# Properties predicted by machine learning (not calculations)

With an ML model of the study of adsorption in HSE06+D4 (starting from r2SCAN+rVV10's structures), we obtain for the (010) face of ordered ZnGa$_{0.6}$Al$_{0.4}$AsS (Pmm2) an energy of adsorption of CO from the D4-corrected HSE06 hybrid functional of -0.41 eV.
Calculations on the (110) face of Ta$_{2}$NiCu$_{2}$ (P4/nmm) with ML-RPBE yield an oxygen adsorption energy calculated with the RPBE functional of -2.08 eV.
Calculations on the (111) face of Pt$_{3}$Cu$_{6}$Ge (Cmmm) with ML-DFT-r2SCAN yield a r²SCAN adsorption energy of H of -0.57 eV.
Calculations on the (100) face of Gd$_{2}$Y$_{3}$Ta$_{5}$O$_{20}$ (P2$_{1}$/c) with ML-RPBE yield a chlorine adsorption energy calculated with the RPBE functional of 0.60 eV.